Machine-learning estimates, not calculations

Within ML-estimated HSE06, a substitutional vanadium impurity at the Si site paired with a substitutional Se impurity at the Si site in 4H-SiC is found to have a pair binding energy for p-type limit, EF = Ev (energy released on pairing) of -0.76 eV.
F at an interstitial site and Y substituting for B side by side in hexagonal BN was studied in ML-predicted HSE06 (remark: shallow levels aren't counted), where its thermodynamic +1/0 level above the valence band equals 0.94 eV.